# Estimates from a network trained on simulations for real and hypothetical materials (not simulated directly)

The F_O defect in Ga2O3 in R-3c, rhombohedral was studied in ML-HSE06 (remark: further charges may be stable), where its transition level above valence band (+1/0) equals 4.64 eV.
Interstitial Ga in Na6Gd2Si12Se3O36 in P21/c was studied in ML-HSE06 (remark: further charges may be stable), where its transition level above valence band (+1/0) equals 3.72 eV.